Learned estimates of DFT results:

When monolayer WSe<sub>2</sub> in contact with VN(100) is calculated with ML-r²SCAN+rVV10 with HSE06 band edges (remark: this method failed a lab check), the Schottky barrier height for electrons is 0.43 eV.
We ran ML-r²SCAN on Cu in dilute solid solution in face-centered cubic Pd and found that its heat of solution with respect to the pure elemental solute is -0.19 eV.
We ran ML-r²SCAN+rVV10 on a-B-H (25 at.% H, balance B, 1.620 g/cm3) (remark: a learned potential made the glass) and found that its Young's modulus is 117 GPa.
We ran ML-r²SCAN on the interface between HfRh<sub>3</sub> and AlAs(001) and found that its specific interface energy γ<sub>i</sub> is 0.41 J m-2.
When trigonal TaFe<sub>3</sub>Tc<sub>4</sub> (P31m, no. 157) is calculated with ML-PBEsol, the elastic shear modulus is 110 GPa.
When Ce3Ni2Ge7 (Cmmm) is calculated with ML-r²SCAN, the bulk elastic modulus is 93 GPa.
When Co<sub>2</sub>FeAl(110) on top of TeO<sub>3</sub>(0001) is calculated with ML-r²SCAN+rVV10 with HSE06 band edges (remark: this method failed a lab check), the Schottky barrier height for electrons is -0.20 eV.
We ran ML-r²SCAN+rVV10 with HSE06 band edges on rutile-structured SnO<sub>2</sub>(110) with a Co(0001) overlayer and found that its Schottky barrier height for electrons is -0.17 eV.
When hexagonal Ti<sub>2</sub>GeN(0001) surface (P6<sub>3</sub>/mmc, no. 194) is calculated with ML-r²SCAN, the specific surface energy is 2.24 J m-2.
When monoclinic Y<sub>4</sub>YbSe<sub>2</sub>Te (P2/m, no. 10) is calculated with ML-r²SCAN+rVV10, the elastic shear modulus is 36.5 GPa.
We ran ML-r²SCAN with HSE06 band edges on the interface between CoSi and ZnO(10-10) (remark: this method failed a lab check) and found that its Schottky barrier height for electrons is -0.11 eV.
We ran ML-HSE06 on rhombohedral MgSnN<sub>2</sub> (R-3m, no. 166) and found that its predicted energy band gap is 3.14 eV.
We ran ML-r²SCAN+rVV10 on the (0001) surface of Pt5La2 (R-3m) and found that its workfunction is 3.04 eV.
We ran ML-r²SCAN+rVV10 on a-Ga<sub>0.54</sub>Si<sub>0.46</sub>O<sub>1.73</sub> (remark: a learned potential made the glass) and found that its formation energy is -2.43 eV per atom.
When rhombohedral Ac<sub>2</sub>NiMnO<sub>6</sub> (R-3, no. 148) is calculated with ML-r²SCAN+U and HSE06, the ε(0) is 23.2.
When R32 Ni3Se2(10-11) on P-4m2 AlInP2(100) [zincblende (110)] is calculated with ML-r²SCAN+rVV10 with HSE06 band edges (remark: this method failed a lab check), the Schottky barrier height for electrons is 1.09 eV.